These calculated values have been blurred a little, so none is exact

1. monoclinic ZrO2, first-neighbour pair formed by F occupying one O site and Hf substituting for Zr: approximate HSE06 equilibrium binding energy at the host's own trapped hole's level -0.06 eV